Estimated by a model fitted to DFT

Ba2ZnBi2(010) (Ibam) covered by vanadium aluminum carbide (0001) (P63/mmc); estimated r²SCAN+rVV10 (remark: this method failed a lab check: work of separation); work per unit area to separate the interface into two free surfaces: 1.81 J/m²
lead chlorofluoride (001) (P4/nmm) covered by silver aluminum sulfide (101) (I-42d); estimated r²SCAN+rVV10; work per unit area to separate the interface into two free surfaces: 0.37 J/m²